Wherever a method is named below, the value is a machine-learned estimate of what it would give, not a calculation or measurement. Some random noise has been added.

For reference, the ML-predicted HSE06 hybrid DFT binding energy of the complex (neutral defects, positive means attraction) for a pair made of substitutional Se and a Mn interstitial (Se_Si–Mn_i) in elemental silicon-I is 0.67 eV.
Q: What is the ML-predicted HSE06 hybrid DFT interstitial trapping energy (energy before capture minus energy after, neutral charge states throughout) for a vacant site bordered by four As in substitutional positions in Ge (germanium) after capturing the Nb_i defect? A: 1.8 eV.
For a Mo vacancy next to As on the S site in 2H-molybdenum disulfide (No. 194), the ML-predicted HSE06 hybrid DFT complex binding energy (neutral pair from neutral constituents, energy cost of separating the pair) is 1.2 eV.
If ML-predicted r²SCAN+rVV10 is used for Hf(0001) on Hf-terminated HfB$_2$(0001) (aluminium diboride structure) with Si at 6.7 atoms per nm² between them (remark: this method has passed no lab check, and failed one on pairs that react), the resulting relaxed film-substrate work of separation is 4.09 J m-2.
Based on ML-predicted HSE06 hybrid DFT, the binding energy (positive if they attract) (between neutral defects) for the Na(Si)-Sc(i) associate in zinc-blende Si0.5Ge0.5 (alloy with ordered site occupancy) is estimated at 3.07 eV.
[ML-predicted HSE06 hybrid DFT] The association energy (energy cost of separating the pair) for neutral defects for the (Cr(Zn) + N(i)) complex in zinc-blende ZnTe is 4.14 eV.
For a sulfur–sulfur defect pair (S_N–S_N) in wurtzite GaN (P63mc), the ML-predicted HSE06 hybrid DFT association energy (energy released on pairing) for neutral defects is 0.5 eV.
Estimated complex binding energy for neutral defects (energy cost of separating the pair) for an indium–ruthenium defect pair (In(Si)–Ru(Ge)) in zincblende Si0.5Ge0.5 (F-43m, atomically ordered alloy) (ML-predicted HSE06 hybrid DFT): about -0.2 eV.
The segregation energy (dopant energy at the best interface site minus that inside the semiconductor) for one Au atom in an interstitial position sitting between the NiAl (CsCl type) film and the Si(110) surface (remark: an idealized interface), according to ML-predicted r2SCAN meta-GGA, is -2.6 eV.
According to ML-predicted HSE06 hybrid DFT, the total association energy (energy released when the vacancy and all dopants come together, all species neutral) for a vacancy decorated with three Te and one P on adjacent substitutional sites in diamond-cubic Ge (Fd-3m) equals about 8.2 eV.
For a system consisting of In on a host lattice site in the interfacial region of Mo$_2$C (ζ-Fe2N type)/Si(110) (remark: an idealized interface), the ML-predicted r2SCAN meta-GGA interfacial segregation energy (energy at the preferred interface site, taking the semiconductor interior as zero) is -1.0 eV.
For the W(110)/NaF(001) (rock salt structure) boundary decorated with F at 2/3 monolayer coverage (remark: not checked against measurements), we find the ML-predicted r2SCAN meta-GGA impurity-modified work of separation to be 0.1 J m-2.
ML-predicted HSE06 hybrid DFT | Nb at the Si position neighboring N at the Ge position in zinc-blende Si0.5Ge0.5 (modeled as an ordered alloy) | binding energy (positive if they attract) (between neutral defects) | 2.5 eV
We consider the Pt(111)/Ga-terminated Ti$_2$GaC(0001) (211 MAX structure) boundary decorated with an amount of O equivalent to 0.56 ML (remark: this method has passed no lab check, and failed one on pairs that react), for which the ML-predicted r²SCAN+rVV10 separation energy per unit area (after relaxation, impurity kept on the side that minimizes the energy) is 2.9 J m-2.
When Co at an interstitial site where Hf$_5$Si$_3$ (Mn5Si3 type) meets Ge(110) (remark: an idealized interface) is treated with ML-predicted r2SCAN meta-GGA, the solute segregation energy (energy with the dopant at its preferred interface site less that with it in the semiconductor) is -2.9 eV.
